# A fitted model's guesses for materials that may not exist (not first-principles results)

## Ag6CaBa2S6 (space group Pmmm)
ML-r2SCAN meta-GGA results
hole mass (along c): 1.55 m_e

## FeZnOF3 (space group P63)
ML-r2SCAN+U results
hole mass (along c): 4.9 m_e

## MnRbSbI6 (space group P312)
ML-r2SCAN+U+rVV10 results
hole mass (along c): 8.6 m_e

## KCu(CO3)(OH) (space group P63/m)
ML-r2SCAN+rVV10 results
hole mass (along c): 5.0 m_e

## Sn8HfSrO11 (space group R-3)
ML-r2SCAN meta-GGA results
hole mass (along c): 1.44 m_e

## TaAg3Ca2O6 (space group C2/m)
ML-r2SCAN meta-GGA results
hole mass (along c): 2.35 m_e

## praseodymium oxyselenide (space group P-3m1)
ML-r2SCAN meta-GGA results
hole mass (along c): 4.3 m_e

## RhHf7O16 (space group P1)
ML-r2SCAN+U results
hole mass (along c): 7.5 m_e

## Sn2In3Cs3Sb9As5 (space group Pnma)
ML-r2SCAN meta-GGA results
hole mass (along c): 0.68 m_e

## sodium fluoride (space group P63/mcm)
ML-r2SCAN meta-GGA results
hole mass (along c): 4.6 m_e

## K3BSe3 (space group P21/c)
ML-r2SCAN+rVV10 results
hole mass (along c): 3.1 m_e

## PbCoPuSO6 (space group Imma)
ML-r2SCAN+U results
hole mass (along c): 11.3 m_e

## SnCd2Se4 (space group I-4)
ML-r2SCAN+rVV10 results
hole mass (along c): 0.76 m_e

## FrNaPuS3 (space group Cmcm)
ML-r2SCAN+rVV10 results
hole mass (along c): 1.38 m_e

## VSrF4 (space group Cmcm)
ML-r2SCAN+U results
hole mass (along c): 19.9 m_e

## Li2CrO4 (space group Cmcm)
ML-r2SCAN meta-GGA results
hole mass (along c): 3.7 m_e